Every entry in this file is a machine-learned estimate of what the listed functional would return, not a calculated or measured result. Some random noise has been added.

We report the estimated r2SCAN relaxed work of separation for the Ni (111)/X2 oxyorthosilicate-type Y2SiO5 (-111) boundary decorated with zirconium at 7.9 atoms per nm² (remark: not checked against measurements) as 1.68 J m⁻².
The bulk-to-interface transfer energy (dopant energy at the best interface site minus that in the semiconductor) that estimated r2SCAN assigns to an extra ruthenium atom between lattice sites placed at the BeAu-on-Si (111) interface (remark: an idealized interface) is -2.3 eV.
Note that the estimated HSE06 pairing energy for neutral pair from neutral constituents (isolated defects minus complex) for a platinum substitutional on silicon adjacent to the tungsten interstitial in zinc-blende SiGe (compositionally ordered alloy) is 1.8 eV.
Estimated HSE06 neutral binding energy (referenced to the two isolated neutral defects, positive if pairing is favoured) for a defect pair in WSe2 monolayer with arsenic substituting for Se next to substitutional manganese on the W site: 1.0 eV.
